Output of a DFT surrogate for real and hypothetical materials:

* Cs2WSiN4 (F-43m), at 300 K: ML-DFT (r2SCAN) κL 5.2 W m-1 K-1
* Ca6Zn6ZrS14 (No. 140), at 300 K: ML-r²SCAN+rVV10 κL 1.51 W m-1 K-1
* PbSc2Se4 (No. 12), at 300 K: ML-DFT (r2SCAN) κL 1.35 W m-1 K-1
* MgBeS2 (No. 160), at 300 K: ML-DFT (r2SCAN) κL 24.2 W m-1 K-1
* MgZnTe2 (Pna21), at 300 K: ML-r²SCAN+rVV10 κL 9.2 W m-1 K-1
* BaCaGe4O10 (No. 14), at 300 K: ML-DFT (r2SCAN) κL 1.70 W m-1 K-1
* LiNdTe4 (No. 125), at 300 K: ML-r²SCAN+rVV10 κL 1.75 W m-1 K-1
* Sc11O15N (No. 1), at 300 K: ML-DFT (r2SCAN) κL 8.6 W m-1 K-1
* SrTeS3 (No. 2), at 300 K: ML-r²SCAN+rVV10 κL 0.89 W m-1 K-1
* CdPdF6 (P-31c), at 300 K: ML-DFT (r2SCAN) κL 2.59 W m-1 K-1
* MgIn2Te4 (magnesium indium telluride) (No. 111), at 300 K: ML-r²SCAN+rVV10 κL 3.7 W m-1 K-1
* Cd2Pt4Se5O10 (F-43m), at 300 K: ML-DFT (r2SCAN) κL 2.76 W m-1 K-1
* K2PdCl4 (potassium tetrachloropalladate(II)) (No. 1), at 300 K: ML-r²SCAN+rVV10 κL 0.69 W m-1 K-1
* Cr3HgTbS7 (No. 173), at 300 K: ML-DFT (r2SCAN) κL 2.17 W m-1 K-1
* K9Li3Mg2Te2S6 (P-42m), at 300 K: ML-DFT (r2SCAN) κL 1.61 W m-1 K-1
* Nd2Be2SiS7 (P-421m), at 300 K: ML-DFT (r2SCAN) κL 5.0 W m-1 K-1
* Zr2CO6 (No. 2), at 300 K: ML-DFT (r2SCAN) κL 4.0 W m-1 K-1
* Ba2TiS4 (No. 11), at 300 K: ML-r²SCAN+rVV10 κL 1.17 W m-1 K-1
* CaIF (No. 9), at 300 K: ML-DFT (r2SCAN) κL 1.23 W m-1 K-1
* Cs5LaPtCl10 (No. 61), at 300 K: ML-r²SCAN+rVV10 κL 0.38 W m-1 K-1
* BaCa2FeH8 (No. 10), at 300 K: ML-DFT (r2SCAN) κL 6.2 W m-1 K-1
* Li3Ho(AlO3)2 (No. 14), at 300 K: ML-DFT (r2SCAN) κL 4.0 W m-1 K-1
* Ba3Cd2O5 (Pmn21), at 300 K: ML-r²SCAN+rVV10 κL 2.01 W m-1 K-1
* SrGeF6 (R-3), at 300 K: ML-DFT (r2SCAN) κL 1.06 W m-1 K-1